These calculated values have been blurred a little, so none is exact.

Density functional theory with approximate r²SCAN puts the E_m (3D) for O migration by the vacancy mechanism in Si (Fd-3m, diamond-cubic, on Si's site, paired with a vacancy of Si, charge -1, unpaired electrons: 1) (remark: The program warned of excitonic_instability at the lowest form or on the highest hop, so an electronic state may not be the lowest; In HSE06 the form with 3 unpaired electrons is 0.09 eV lower, and its own barrier is 2.28 eV) at 1.59 eV.
If you need the valence band offset ΔE_v (positive if lower in LaAl0.75Lu0.25O3) for YGa0.25Lu0.75O3/LaAl0.75Lu0.25O3 on YGa0.25Lu0.75O3(001), approximate dielectric-dependent hybrid + SOC gives about 0.08 eV.
The approximate r2SCAN+rVV10 data give the W_sep for P42/mnm MoO2(100) on R3m InGaZnO4(11-20) (remark: this method failed a lab check: work of separation) as about 0.93 J m-2.
For HfIr/a-HfO2 (remark: a learned potential made the glass), we find the approximate r²SCAN unrelaxed W_ad to be about 3.68 J m-2.
As for B in place of Ge or Si at the interface of Si on Si0.75Ge0.25(001) (1.66×10¹⁴ per cm²) (remark: the alloy is an ordered stand-in), the energy to transfer the dopant from the Si0.75Ge0.25 interior to the interface with approximate r²SCAN comes out at 0.01 eV.
